ML estimates for materials that may not exist (not simulated directly):

We ran ML-r²SCAN with hybrid band edges on Sc₀.₆Al₀.₄O₁.₅ on monolayer MoSe₂ (remark: a learned potential made the glass; this method failed a lab check) and found that its conduction band offset E_c(Sc₀.₆Al₀.₄O₁.₅) − E_c(MoSe₂) is 2.3 eV. We ran ML-r²SCAN with hybrid band edges on HfₓTi₁₋ₓO₂ (x = 0.6) on 4H-SiC (remark: a learned potential made the glass; this method failed a lab check) and found that its conduction band offset E_c(Hf₀.₆Ti₀.₄O₂) − E_c(4H-SiC) is 0.1 eV. When Lu₀.₆Nb₀.₄O₁.₉ on GaN is calculated with ML-r²SCAN with hybrid band edges (remark: a learned potential made the glass; this method failed a lab check), the conduction band offset E_c(Lu₀.₆Nb₀.₄O₁.₉) − E_c(GaN) is 1.1 eV. When HfPo₁.₇₁N₀.₁₉ on GaN is calculated with ML-r²SCAN with hybrid band edges (remark: a learned potential made the glass; this method failed a lab check), the conduction band offset E_c(Hf₁Po₁.₇₁N₀.₁₉) − E_c(GaN) is 0.8 eV. When Ti₀.₉Sm₀.₁O₁.₁₉N₀.₅₁ on Si is calculated with ML-r²SCAN with hybrid band edges (remark: a learned potential made the glass; this method failed a lab check; 4f levels left out), the conduction band offset E_c(Ti₀.₉Sm₀.₁O₁.₁₉N₀.₅₁) − E_c(Si) is -0.1 eV. When Dy₀.₈Si₀.₂O₁.₆ on monolayer MoS₂ is calculated with ML-r²SCAN with hybrid band edges (remark: a learned potential made the glass; this method failed a lab check; 4f levels left out), the conduction band offset E_c(Dy₀.₈Si₀.₂O₁.₆) − E_c(MoS₂) is 3.4 eV. We ran ML-r²SCAN with hybrid band edges on Sn₀.₈B₀.₂Te₁.₃₈N₀.₃₅ on 4H-SiC (remark: a learned potential made the glass; this method failed a lab check) and found that its conduction band offset E_c(Sn₀.₈B₀.₂Te₁.₃₈N₀.₃₅) − E_c(4H-SiC) is 0.2 eV. When amorphous B1O0.33N0.78 on InGaP2 is calculated with ML-r²SCAN with hybrid band edges (remark: a learned potential made the glass; this method failed a lab check), the conduction band offset E_c(B₁O₀.₃₃N₀.₇₈) − E_c(InGaP₂) is 3.2 eV. We ran ML-r²SCAN with hybrid band edges on Sc₀.₉Ta₀.₁O₁.₆ on monolayer WSe₂ (remark: a learned potential made the glass; this method failed a lab check) and found that its conduction band offset E_c(Sc₀.₉Ta₀.₁O₁.₆) − E_c(WSe₂) is 1.8 eV. We ran ML-r²SCAN with hybrid band edges on B₀.₇Dy₀.₃O₁.₅ on SiGe₃ (remark: a learned potential made the glass; this method failed a lab check; 4f levels left out) and found that its conduction band offset E_c(B₀.₇Dy₀.₃O₁.₅) − E_c(SiGe₃) is 3.5 eV. When HfO₁.₇₁N₀.₁₉ on GaN is calculated with ML-r²SCAN with hybrid band edges (remark: a learned potential made the glass; this method failed a lab check), the conduction band offset E_c(Hf₁O₁.₇₁N₀.₁₉) − E_c(GaN) is 1.6 eV. We ran ML-r²SCAN with hybrid band edges on GdScO₃ on GaN (remark: a learned potential made the glass; this method failed a lab check) and found that its conduction band offset E_c(GdScO₃) − E_c(GaN) is 1.6 eV. When CaTiO₃ on GaN is calculated with ML-r²SCAN with hybrid band edges (remark: a learned potential made the glass; this method failed a lab check), the conduction band offset E_c(CaTiO₃) − E_c(GaN) is 1.4 eV. We ran ML-r²SCAN with hybrid band edges on Sc₀.₉Al₀.₁O₁.₂₉N₀.₁₄ on GaN (remark: a learned potential made the glass; this method failed a lab check) and found that its conduction band offset E_c(Sc₀.₉Al₀.₁O₁.₂₉N₀.₁₄) − E_c(GaN) is 1.6 eV. We ran ML-r²SCAN with hybrid band edges on Zr₀.₇Ta₀.₃O₂.₁₅ on GaN (remark: a learned potential made the glass; this method failed a lab check) and found that its conduction band offset E_c(Zr₀.₇Ta₀.₃O₂.₁₅) − E_c(GaN) is 1.3 eV. We ran ML-r²SCAN with hybrid band edges, after melting in r²SCAN on HfO₂ on Ge (remark: this method failed a lab check) and found that its conduction band offset E_c(HfO₂) − E_c(Ge) is 2.7 eV.